# Approximate values from a learned model for known or invented materials (not first-principles results)

When CaSeO4 (#141) is calculated with ML-DFT (r2SCAN), the B_0 is 79 GPa.